Surrogate-model predictions

ML-predicted HSE06 run on 4H-SiC, complex formed by vanadium at an interstitial site and a substitutional B impurity at the Si site finished: binding energy of the complex for (B_Si–vanadium_i)[-1] formed from B_Si[-1] + vanadium_i[0] (energy released on pairing) = 1.04 eV
ML-estimated HSE06 run on bixbyite In2O3 [Ia-3], complex formed by a substitutional Sn impurity at the In site and a substitutional Fe impurity at the In site finished: binding energy of the complex for Fermi energy at the conduction band edge (energy released on pairing) = 0.36 eV